Estimates from a network trained on simulations for known or invented materials (not simulated directly):

| Formula | Symmetry | Functional | Bulk modulus [GPa] |
|---|---|---|---|
| triclinic MgBi5N2Cl15 | P-1 | ML-r2SCAN | 14 |